# Predictions of a model fitted to DFT for possibly hypothetical materials

CuZn(110) on Al-ended Ti3AlC2(0001) (312 MAX structure) by ML-r²SCAN+rVV10 (remark: this method failed a lab check) => work of separation W_sep 2.76 J m⁻²
β-Al0.25In0.25Ga1.5O3–β-(Al0.75Ga0.25)2O3 heterointerface, strained to β-AlGaO3 (010) by an ML model of a dielectric-dependent hybrid with spin–orbit coupling (remark: this method failed a lab check) => ΔEc (β-Al1.5Ga0.5O3 relative to β-Al0.25In0.25Ga1.5O3) 1.63 eV
α-Pt2Si(101) on a cubic K2O(111) substrate by ML-r²SCAN+rVV10 with HSE06 band edges (remark: this method failed a lab check) => φBn 2.50 eV
tetragonal PtSe (P4_12_12) by ML-r²SCAN+rVV10 => estimated energy band gap 0.36 eV
single-layer WSSe (S side down) supported on Ir(100) by ML-r²SCAN+rVV10 with HSE06 band edges (remark: this method failed a lab check) => φBn 0.80 eV
Y2C contact on N-terminated diamond(110) by ML-DFT (r2SCAN) => interface energy E_int 3.97 J m⁻²
monoclinic Al6GaCu7O14 (C2/m) by ML-DFT (r2SCAN) => CBM effective mass 0.80 m0
Y70Ta20H10 glass (2.304 g/cm3) by ML-r²SCAN+rVV10 (remark: a learned potential made the glass) => Young's modulus 54 GPa
Mn5Tl4In2Hg2Br20 (C2/m) by ML-r²SCAN+U+rVV10 => effective mass of holes 2.85 m0
trigonal InCoLiF6 (P-31c) by ML-r²SCAN+U => CBM effective mass 0.59 m0
cubic CuNi4Be (F-43m) by ML-DFT (r2SCAN) => unscreened plasma frequency 4.83 eV
24.2La2O3–44.7SiO2–31.1ZrO2 glass (mol%) by ML-r²SCAN+rVV10 (remark: a learned potential made the glass) => Young's modulus 87 GPa